{"formula": "LiF(100) [Fm-3m]/BaPtO3(110) [Pm-3m]", "xc": "ML-r2SCAN+rVV10 with HSE06 band edges", "valence band offset (LiF relative to BaPtO3) [eV]": -3.2}
{"formula": "SrCaGa4O8", "sg": "Imm2", "case": "Sr and Ca on each other's sites, charge: 0", "xc": "ML-DFT-r2SCAN", "energy required to interchange two atoms on nearby lattice sites [eV]": 0.4}
{"formula": "monoclinic SnSr2SiAs4", "sg": "No. 15", "case": "Mo_Sn", "xc": "ML-DFT-HSE06", "remark": "further charges may be stable", "(0/−1) defect level above the top of the valence band [eV]": 0.9}
{"formula": "rhombohedral ScY3O6", "sg": "No. 146", "xc": "ML-DFT-r2SCAN", "effective mass of electrons [mₑ]": 1.1}
{"formula": "amorphous Al0.72Si0.17Mg0.11O1.53", "xc": "ML-DFT-r2SCAN", "remark": "a learned potential made the glass", "estimated band gap including tail states [eV]": 4.1}
{"formula": "amorphous Ga24S76", "xc": "ML-r2SCAN+rVV10", "remark": "a learned potential made the glass", "volumetric mass density [g/cm^3]": 2.7}
{"formula": "InGaP (In content 25%)/AlGaP (Al content 31.25%) interface grown on GaP(001)", "xc": "ML-HSE06 with spin–orbit coupling", "remark": "this method failed a lab check", "valence band offset (In0.25Ga0.75P relative to Al0.3125Ga0.6875P) [eV]": 0.3}
{"formula": "amorphous SiTaOxNy (Si:Ta = 84:16, O:N = 70:30)", "xc": "an ML model of a learned potential", "volumetric mass density [g/cm^3]": 3.5}
{"formula": "cubic IrLu", "sg": "No. 221", "xc": "ML-r2SCAN, from the Fermi surface", "direction-averaged plasma frequency [eV]": 4.0}
{"formula": "β-(Al0.75In0.25)2O3/β-AlGaO3 interface grown on β-Al1.25In0.5Ga0.25O3(010)", "xc": "an ML model of a dielectric-dependent hybrid with spin–orbit coupling", "remark": "this method failed a lab check", "valence band offset (β-Al1.5In0.5O3 relative to β-AlGaO3) [eV]": -0.3}
{"formula": "orthorhombic WSi3", "sg": "No. 62", "xc": "ML-DFT-HSE06", "estimated band gap Eg [eV]": 0.0}
{"formula": "Mg3BeSe4", "sg": "I-42m", "case": "(001) surface, from the bulk band edges", "xc": "ML-DFT-r2SCAN", "ionisation energy [eV]": 6.8}